Approximate values: calculated results with some random noise added.

As for tellurium occupying the silicon site at the interface of GaP grown on (001)-oriented silicon (1.69×10¹⁴ atoms/cm²), the solute segregation energy ΔE_seg referenced to a bulk-like site in Si with approximate DFT-r2SCAN comes out at -0.29 eV.
The approximate DFT-HSE06 [0 0 1] migration barrier for migration of the calcium interstitial in rutile SnO2 (q=+2) is 0.64 eV.
Q: What is the approximate DFT-HSE06 solute segregation energy ΔE_seg referenced to a bulk-like site in Si for F_i at the Si0.75Ge0.25/Si(001) heterointerface (1.69×10¹⁴ atoms/cm²) (remark: the alloy is an ordered stand-in)? A: -0.05 eV.
Result for the B-doped a-Ti0.50Si0.50/Si contact (sample 10, dopant on Si site 2 in plane 4, with 4 Si neighbors), approximate r2SCAN (Ansatz, on VASP's structure) level, segregation energy relative to the bulk: -0.24 eV.
The binding energy (Y_Hf^{×} + Zr_Hf^{×} ⇌ (Y_Hf–Zr_Hf)^{×}, > 0 is attractive) that approximate PBE0 assigns to Y on Hf's site next to Zr on Hf's site in monoclinic HfO2 (P21/c) is -0.3 eV.
With exchange and correlation described by approximate DFT-r2SCAN, the upper bound for the barrier height of long-range 3-D migration for migration of the molybdenum interstitial in polar orthorhombic HfO2 (q=+2) (remark: If the spin changes on the way, to 2 unpaired electrons, the barrier in r2SCAN could be as low as 2.79 eV; If the spin changes on the way, to 2 unpaired electrons, the barrier in HSE06 could be as low as 2.98 eV) is about 3.62 eV.
The metastable (+1/0) CTL below the CBM that approximate DFT-HSE06 assigns to a defect pair of a substitutional scandium impurity at the gallium site and a native gallium interstitial (Sc_Ga–Ga_i) in GaN (remark: Sc_Ga–Ga_i(+1) has rearranged away from the named sites; the host may rearrange around Sc_Ga–Ga_i(0)) is about 0.25 eV.
Note on a monoclinic Ta2Se3 (10-1) contact on spinel Mg2GeO4 (110) (remark: this method failed a lab check: a barrier's change between two metals on one substrate): hole Schottky barrier with approximate r2SCAN+rVV10 with HSE06 band edges is about 4.4 eV.
Entry for a defect pair of a substitutional fluorine impurity at the oxygen site and a substitutional fluorine impurity at the oxygen site (F_O–F_O) in alpha-Al2O3: approximate DFT-r2SCAN E(d = 3.96 Å) − E(nearest pair) for q = +2 (lowest found) = about -0.05 eV.
Q: What is the approximate DFT-r2SCAN valence band lineup (In0.25Ga0.75N measured from GaN) for the interface between In0.25Ga0.75N and the GaN(0001) substrate? A: about 0.3 eV.
The approximate DFT-r2SCAN functional places the solute segregation energy ΔE_seg referenced to a bulk-like site in Si for Be in place of Ge or Si at the interface of Ge on Si(110) (1.59×10¹⁴ per cm²) at about -1.12 eV.
